Machine-learning estimates, not calculations

The first-neighbour pair formed by Te on the O sublattice and Al occupying one In site in InGaZnO4 (space group P2/m) (an ordered alloy) was studied in surrogate HSE06, where its binding energy (Fermi level at the valence band's top) equals 0.97 eV.

Re substituting for Zr directly beside substitutional B on the Zr site in monoclinic ZrO2 was studied in surrogate HSE06, where its binding energy (positive if they attract) (between neutral defects) equals 3.21 eV.